# Surrogate-model predictions for known or invented materials

compound; symmetry; theory; directionally averaged lattice thermal conductivity κl at 300 K for a monoisotopic composition (Peierls–Boltzmann equation, r2SCAN) [W/mK]
Cl₄Zr; No. 13; ML-r2SCAN; 0.7